Estimated by a model fitted to DFT

Compound  Case  Functional  Result
theta-Al2O3  P at an Al site next to a Co interstitial  ML-estimated HSE06  binding energy evaluated at the conduction band's bottom 1.75 eV
monoclinic HfO2  K on the Hf sublattice paired with C occupying one O site at nearest-neighbour distance  ML-HSE06  binding energy of the -3 complex 1.17 eV
α-quartz SiO2  Ga on O's site next to interstitial Na  ML-predicted HSE06  binding energy for all-neutral constituents 4.8 eV
4H-SiC  complex formed by vanadium on the silicon site and arsenic on the carbon site  ML-estimated HSE06 hybrid DFT  pairing energy for As_C• + vanadium_Si• -> (As_C–vanadium_Si)•• (energy released on pairing) 0.31 eV